crystal, space group, method, result
Co4Bi4Se5O5, "P-3m1, trigonal", ML-r²SCAN+rVV10, absolute DOS spin polarization at E_F 0.7 %
Pt3Au2Zn2, "C2/m, monoclinic", ML-r2SCAN meta-GGA, stiffness coefficient c44 49.2 GPa